ML estimates for real and hypothetical materials

formula, symmetry, method, estimated band-gap energy [eV]
rhombohedral Mg2Pd3O8, R3, ML-r²SCAN+rVV10, 1.40